Rough figures, taken from calculations and perturbed at random

β-Ga2O3, S_O-Ti_Ga complex by approximate HSE06 => E_C − ε(+3/+1) 2.93 eV
monoclinic HfO2 [P21/c], S_O substitution next to a S_O substitution by approximate HSE06 (remark: a level of S_O–S_O may be missing) => charge transition level (+4/+2) below the conduction band minimum 4.26 eV
bixbyite In2O3, N_O substitutional defect with Ga at a site normally held by In as its nearest neighbour by approximate HSE06 => CBM-referenced depth of ε(+1/0) 1.04 eV
zinc-blende ZnSe, Al substituting for Zn paired with an In_Zn substitution by approximate HSE06 => E_C − ε(+2/0) 0.58 eV
germanium, first-neighbour pair formed by one N atom in place of a host Ge atom and Ga substituting for Ge by approximate HSE06 => energy of the 0/-1 transition below the conduction band bottom -0.46 eV
zinc-blende CdTe [F-43m], P substituting for Te in the first coordination shell of the Cd monovacancy by approximate HSE06 (remark: the host may rearrange around P_Te–v_Cd(-1); P_Te–v_Cd can rearrange into a lower defect) => -1/-2 transition level relative to the CBM (downward) 0.56 eV
bixbyite Y2O3, single Ge atom replacing Y and an interstitial H atom on neighbouring sites by approximate HSE06 => transition level below conduction band (0/-2) 1.4 eV
wurtzite BeO, nearest-neighbor pair of interstitial hydrogen and fluorine replacing an oxygen atom by approximate HSE06 (remark: some electrons of F_O–H_i(-4) may be the host's own; F_O–H_i(-4) may not be converged) => ε(-2/-4) measured down from the conduction band edge 0.1 eV
α-Al2O3 [R-3c], C-on-Al substitution immediately neighbouring one N atom in place of a host O atom by approximate HSE06 => -2/-3 level below the conduction band minimum 0.62 eV
wurtzite ZnO, V_O-V_O complex by approximate HSE06 (remark: v_O–v_O(+4) may not be converged) => distance of the +4/+2 level below the conduction band 1.69 eV
HfSiO4 [I41/amd], Ti_Hf substitution next to an extra, interstitial H atom by approximate HSE06 => transition level below conduction band (0/-2) 1.63 eV
anatase TiO2, substitutional Nb on the Ti site in the first coordination shell of a single Al atom replacing Ti by approximate HSE06 (remark: the host may rearrange around Al_Ti–Nb_Ti(+2)) => +2/+1 level below the conduction band minimum 3.02 eV
zinc-blende GaAs, Se occupying one As site and a single Ga atom replacing As side by side by approximate HSE06 (remark: at or just beyond a band edge in HSE06) => transition level below conduction band (+2/+1) 0.73 eV
Si-I, B at a site normally held by Si and a vacancy on the Si sublattice side by side by approximate HSE06 => distance of the 0/-1 level below the conduction band 0.29 eV
wurtzite GaN [P63mc], Li_Ga-Mg_Ga complex by approximate HSE06 (remark: the host may rearrange around Li_Ga–Mg_Ga(0)) => CBM-referenced depth of ε(0/-1) 2.6 eV